Surrogate-model predictions

- P63/mmc Mg(0001) on Pnnm Zr2Se(010): estimated r²SCAN+rVV10 interface separation energy 1.61 J/m2
- Ccce AuSn4(001) on P63/mmc NiSb(10-11): estimated r²SCAN+rVV10 interface separation energy 1.74 J/m2
- NiAl(110)/Bi2Se3(0001): estimated r²SCAN+rVV10 (remark: this method failed a lab check: work of separation) interface separation energy 0.72 J/m2
- LiPd(0001)/K2PtS2(001): estimated r²SCAN+rVV10 (remark: this method failed a lab check: work of separation) interface separation energy 0.51 J/m2
- LiGa(100)/Ca2PI(0001): estimated r²SCAN+rVV10 (remark: this method failed a lab check: work of separation) interface separation energy 0.22 J/m2
- ZrRh3(110)/TaGe2(10-10): estimated r²SCAN+rVV10 interface separation energy 4.42 J/m2
- P4/nmm LaOCl(001) on I41/a BaWO4(001): estimated r²SCAN+rVV10 interface separation energy 0.7 J/m2
- Pd(001) deposited on B-terminated MgB2(10−14) (aluminium diboride structure): estimated r²SCAN+rVV10 (remark: this method has passed no lab check, and failed one on pairs that react) work of interfacial separation per unit area 3.96 J/m2
- LaZn(110)/NdMg2(111): estimated r²SCAN+rVV10 interface separation energy 1.77 J/m2
- Cr2AlC(10-10)/TiC(100): estimated r²SCAN+rVV10 interface separation energy 1.81 J/m2
- MoGe2(101)/TaSe3(001): estimated r²SCAN+rVV10 interface separation energy 1.42 J/m2
- Pm-3m MgAu(100) on Fm-3m Al(111): estimated r²SCAN+rVV10 interface separation energy 2.21 J/m2
- Co2FeSi(100)/BaSrTi2O6(110) [perovskite (100)]: estimated r²SCAN+rVV10 (remark: this method failed a lab check: work of separation) interface separation energy 3.06 J/m2
- Ta5N6(0001)/Cd(0001): estimated r²SCAN+rVV10 interface separation energy 1.91 J/m2
- P63/mmc Ti2InN(0001) on Fm-3m DyH2(111): estimated r²SCAN+rVV10 interface separation energy 2.51 J/m2
- Ti6O(10-10)/Nb5N6(0001): estimated r²SCAN+rVV10 interface separation energy 5.24 J/m2
- Rh2S3(100)/cubic CdSe(100): estimated r²SCAN+rVV10 interface separation energy 1 J/m2
- MnO2(100)/ZnCN2(100): estimated r²SCAN+rVV10 interface separation energy 1.04 J/m2
- Hf2Si(001)/NaI(110): estimated r²SCAN+rVV10 (remark: this method failed a lab check: work of separation) interface separation energy 0.84 J/m2
- ZrW2(110)/La2Zr2O7(110): estimated r²SCAN+rVV10 (remark: this method failed a lab check: work of separation) interface separation energy 1.58 J/m2
- Hf5Si3(10-10)/Ti6Ge5(010): estimated r²SCAN+rVV10 interface separation energy 4.79 J/m2
- MoB(001)/BaMoO3(100): estimated r²SCAN+rVV10 interface separation energy 2.42 J/m2
- P6/mmm ThIr5(0001) on I-42m Cu2CdSnTe4(001): estimated r²SCAN+rVV10 (remark: this method failed a lab check: work of separation) interface separation energy 2.25 J/m2
- Rh(100)/La2BiO2(101): estimated r²SCAN+rVV10 interface separation energy 2.46 J/m2